Approximate values from a learned model:

Nb5B3(0001) slab [P63/mmc] by ML-r2SCAN → specific surface energy 2.9 J/m²